Surrogate-model predictions

[estimated HSE06] monoclinic HfO2 (space group P21/c), Be on Hf's site next to Sc on Hf's site: fixed-charge binding energy (q = +1) = 1.01 eV
[ML-estimated HSE] 2H-MoS2 (space group P63/mmc), Nb on Mo's site next to interstitial vanadium (V, which isn't a vacancy): binding energy Eb (Fermi level at the valence band maximum, isolated defects minus complex) = 0.96 eV
[ML-estimated HSE06] monoclinic Ga2O3, single Be atom replacing Ga as a nearest neighbour of Re on the Ga sublattice: complex binding energy, Be_Ga(-1) + Re_Ga(0) → Be_Ga–Re_Ga(-1) = 0.11 eV
[surrogate HSE06] monoclinic ZrO2, Zr monovacancy and the Li_Zr substitutional defect side by side: binding energy (positive if they attract) (between neutral defects) = 1.26 eV